# ML estimates for materials that may not exist

hexagonal CdS(10-10) grown on cubic BaSe(100) by ML-r2SCAN+rVV10 -> interface dipole 1.7 eV
tetragonal ScVO4(110) grown on B1 CdO(100) by ML-r2SCAN+rVV10 -> interface dipole 1.6 eV
trigonal CaCd2Sb2(0001) grown on cubic HfO2(110), coincidence cell 2 by ML-r2SCAN+rVV10 -> interface dipole 1.0 eV
P41212 TeO2(110) on P63mc AlN(10-10) by ML-r2SCAN+rVV10 -> interface dipole -0.7 eV